Estimates for ideal, clean interfaces

## fluorite-type HgF2 (110) covered by monoclinic Hf2Te (001)
surrogate r2SCAN+rVV10 results
remark: this method failed a lab check: work of separation
work of interfacial separation: 2.2 J/m²